# Approximate values from a learned model for materials that may not exist (not first-principles results)

When β-Al0.75Ga1.25O3/β-Al0.5In0.5GaO3 on β-La0.5In0.5GaO3(010) is calculated with an ML model of a dielectric-dependent hybrid+SOC (remark: this method failed a lab check), the conduction band offset ΔE_c (positive if lower in β-Al0.75Ga1.25O3) is -0.65 eV.